Estimates, from a fitted model

# ML-estimated ε_0; ML-estimated Young modulus [GPa]; ML-estimated formation enthalpy [eV/atom]; ML-estimated thermal conductivity λ [W/(cm K)]
samarium gallium sulfide (SmGaS3): 15.8, 81, -1.66, 0.0128
Ca0.02MnEr0.98O3: 17.3, 187, -3.05, 0.0304
SrTiSi3O9: 9.2, 164, -3.23, 0.0273
barium strontium niobium sulfide (Ba3SrNb2S9): 28.2, 56, -1.80, 0.0069
Sr2In0.8V0.2NbLa0.036O6.054: 30.2, 182, -2.97, 0.0237
HfMgNb4Fe4O17: 21.3, 164, -2.60, 0.0187
Co4B6S13: 10.2, 121, -0.59, 0.056
CaSnGe2O7: 10.2, 126, -2.27, 0.0340
sodium praseodymium oxide (NaPrO2): 18.0, 117, -2.94, 0.0308
AsBrO: 12.3, 25.9, -0.94, 0.0182
lanthanum tantalum cerium oxide (LaTaCeO6): 26.1, 166, -3.59, 0.0283
BiBr3O9: 15.3, 41.7, -0.20, 0.0106
barium lanthanum palladium oxide (BaLa2PdO6): 20.0, 130, -2.74, 0.0197
SrGe2(CrO4)2: 9.2, 112, -2.37, 0.0280
cerium zirconium tantalum oxide (CeZrTaO6): 31.2, 179, -3.59, 0.0282
HfBr4 (hafnium tetrabromide): 6.0, 17.1, -1.58, 0.0090
Sr3CaNb2S9: 23.4, 68, -1.76, 0.0092
CaMgSi1.95Ge0.05O6: 7.8, 175, -3.31, 0.055
aluminum palladium oxide (Al4PdO7): 9.0, 263, -2.99, 0.093
Mo2H2O7: 9.8, 47.4, -1.67, 0.0219
ZrSi3F16: 3.93, 37.2, -3.46, 0.0243
EuNbCu2O6: 20.3, 138, -2.24, 0.0226
Sr4FePO8: 13.3, 125, -2.97, 0.0205
InP0.9Sb0.1: 13.5, 80, -0.32, 0.140